Surrogate-model predictions

[estimated HSE06] 4H-silicon carbide, aluminum–selenium defect pair (Al_Si–Se_C) (remark: shallow levels aren't counted): (-/0) CTL above the VBM = 3 eV
[ML-HSE06] rutile SnO2 (P42/mnm), vacancy of Sn next to interstitial Fe (remark: shallow levels aren't counted): (-/0) CTL above the VBM = 1.76 eV